Q: What does ML-r2SCAN give for a-Co40W49Zr11 (remark: a learned potential made the glass)?
A: The formation energy is 0.3 eV atom⁻¹.